formula & space group & functional & remark & highest optical phonon frequency at Γ [cm^-1] \\
\hline
Cu$_3$NbBaS$_5$ & Fm$\bar{3}$m & ML-HSE06 & without LO-TO splitting & 447 \\
FeSi$_2$O$_6$H & I4$_1$md & ML-r²SCAN+U & without LO-TO splitting & 3627 \\
MnO2 & Pbcn & ML-r²SCANh & without LO-TO splitting & 792 \\
LaSr$_2$F$_7$ & P3m1 & ML-r2SCAN & without LO-TO splitting & 418 \\
Ga$_2$UCsBr$_4$F$_2$ & C2 & ML-r²SCAN+U & without LO-TO splitting & 361 \\
Ga$_2$SSe$_2$ & I4$_1$md & ML-r²SCAN+rVV10 & without LO-TO splitting & 377 \\
BaIn$_2$As$_4$O$_{14}$ & C2/c & ML-r2SCAN & without LO-TO splitting & 954 \\
TlP$_2$OF$_{13}$ & Pm & ML-r²SCAN+rVV10 & without LO-TO splitting & 1186 \\